| crystal | space group | functional | elastic anisotropy (universal index) |
|---|---|---|---|
| triclinic C10H8CoN6O4S2 | P-1 | ML-r2SCAN+rVV10 | 5 |
| tetragonal Mg2Ru5GaB2 | P4/mbm | ML-r2SCAN | 0.17 |
| cubic SrCaPd4 | F-43m | ML-r2SCAN | 0.3 |
| Hf4Zr8Zn3Ge6C3 | P-4 | ML-r2SCAN | 0.15 |
| rhombohedral CuTaSb2 | R-3m | ML-r2SCAN | 1.3 |
| monoclinic InCdBa3 | P21/c | ML-r2SCAN+U+rVV10 | 0.6 |
| orthorhombic MgCo14Ge2F | Pnma | ML-r2SCAN | 1.1 |
| cubic Li3Ag2Ge3 | Pn-3m | ML-r2SCAN | 0.8 |
| monoclinic In5Se2S6 | C2/m | ML-r2SCAN | 1.2 |
| orthorhombic K2CrOF5 | Cmcm | ML-r2SCAN+U | 0.8 |
| orthorhombic Ta3Ti2B6 | Cmmm | ML-r2SCAN | 0.09 |
| triclinic Sr2Y4As2Pd4Se11 | P-1 | ML-r2SCAN+rVV10 | 1.1 |
| V2IrPd | P4/mmm | ML-r2SCAN | 0.9 |
| tetragonal Ti3Fe4In | P4/mmm | ML-r2SCAN | 0.6 |
| hexagonal Nb4AuSiC2 | P-6m2 | ML-r2SCAN | 0.6 |
| orthorhombic Fe2MoO6 | Pbcn | ML-r2SCAN+U | 0.27 |
| tetragonal Mg7Sn3N2 | I4/mmm | ML-r2SCAN | 0.5 |
| tetragonal Co4CuGa5 | P4/mmm | ML-r2SCAN | 0.9 |
| orthorhombic Mg5WPt6 | Immm | ML-r2SCAN | 0.6 |
| monoclinic Mg3In4Sn4 | C2/m | ML-r2SCAN | 1.4 |
| orthorhombic Sn3Sb2Se6 | Cmcm | ML-r2SCAN+rVV10 | 1.6 |
| triclinic C15H13Br4NO4 | P-1 | ML-r2SCAN+rVV10 | 3 |
| trigonal Sr9Cu3N2 | P-3m1 | ML-r2SCAN+rVV10 | 0.7 |
| RuGeZn | P-42m | ML-r2SCAN | 0.24 |
| monoclinic LiCrV4O12 | C2/c | ML-r2SCAN+U | 0.6 |
| monoclinic Pd8AgTe2 | C2/m | ML-r2SCAN | 1.9 |
| Sr2Pd6P | C2/m | ML-r2SCAN | 0.6 |
| cubic KEu3F10 | Fm-3m | ML-r2SCAN | 0.12 |
| La3RuAgAl2Ge2 | Amm2 | ML-r2SCAN | 1.2 |
| MgHf2Al | P4/mmm | ML-r2SCAN | 1.6 |
| triclinic MnPd4Pt2 | P1 | ML-r2SCAN | 0.7 |
| Sr2MnV8Co7O26 | P1 | ML-r2SCAN+U | 0.3 |